Machine-learning estimates for real and hypothetical materials (not simulated directly).

ZrSi on AlN(0001)
functional: ML-DFT-r2SCAN
interface energy: 2.27 J/m²

NbSn2 on top of Si(111)
functional: ML-DFT-r2SCAN
interface energy: 0.92 J/m²